PtNiMgCa₆ (Immm) | ML-DFT (r2SCAN) (remark: probably metallic, and in good metals electrons carry most of the heat) | minimum lattice thermal conductivity 0.46 W/(m·K)
Ga₂SbAs₃ (Cmc2₁) | ML-r2SCAN+rVV10 | minimum lattice thermal conductivity 0.61 W/(m·K)
BiInNa₂ (Fm-3m) | ML-r2SCAN+rVV10 (remark: probably metallic, and in good metals electrons carry most of the heat) | minimum lattice thermal conductivity 0.40 W/(m·K)
TeY₂Se₄ (Cmcm) | ML-DFT (r2SCAN) | minimum lattice thermal conductivity 0.50 W/(m·K)
Al₂CaTe₄ (I422) | ML-DFT (r2SCAN) | minimum lattice thermal conductivity 0.40 W/(m·K)
Cr₂MgBaO₈ (P-3m1) | ML-DFT (r2SCAN) | minimum lattice thermal conductivity 1.0 W/(m·K)
Cu₂Zn₃MgY₃Ca₂Sr (I4/mmm) | ML-DFT (r2SCAN) (remark: probably metallic, and in good metals electrons carry most of the heat) | minimum lattice thermal conductivity 0.58 W/(m·K)
La4AsKS2 (P2/m) | ML-r2SCAN+rVV10 (remark: probably metallic, and in good metals electrons carry most of the heat) | minimum lattice thermal conductivity 0.48 W/(m·K)
Zn3O2(CO3) (P2/m) | ML-r2SCAN+rVV10 | minimum lattice thermal conductivity 1.4 W/(m·K)
CoScIrPt (P4mm) | ML-DFT (r2SCAN) (remark: probably metallic, and in good metals electrons carry most of the heat) | minimum lattice thermal conductivity 0.9 W/(m·K)
GaCa₃Na₃As₄ (P6₃mc) | ML-r2SCAN+rVV10 | minimum lattice thermal conductivity 0.65 W/(m·K)
SrAuSbSe3 (C2/m) | ML-DFT (r2SCAN) | minimum lattice thermal conductivity 0.37 W/(m·K)
BiBa₃NaO₆ (R-3c) | ML-DFT (r2SCAN) | minimum lattice thermal conductivity 0.79 W/(m·K)
Rh₈PtIr₇Zr₁₆ (I4mm) | ML-DFT (r2SCAN) (remark: probably metallic, and in good metals electrons carry most of the heat) | minimum lattice thermal conductivity 0.70 W/(m·K)
InTi₂ (P-3m1) | ML-DFT (r2SCAN) (remark: probably metallic, and in good metals electrons carry most of the heat) | minimum lattice thermal conductivity 0.9 W/(m·K)
SnIr₂ (I4/mmm) | ML-DFT (r2SCAN) (remark: probably metallic, and in good metals electrons carry most of the heat) | minimum lattice thermal conductivity 0.81 W/(m·K)